Surrogate-model predictions for possibly hypothetical materials (not first-principles results).

Crystal  Space group  System  Functional  Result
cubic Rb$_{2}$KInF$_{6}$  -  (100)-oriented surface  ML-DFT (r2SCAN)  ionization energy 6.9 eV
Al5 Pt3 Ti1 Zn1  Immm, #71  -  ML-DFT (r2SCAN)  plasma frequency 3.8 eV